Estimated by a model fitted to DFT

Q: What does ML-predicted r²SCAN+rVV10 give for Mg (101̄1) (P6₃/mmc) grown on ZrSiS (001) (P4/nmm)?
A: The work of interfacial separation is 0.97 J/m^2.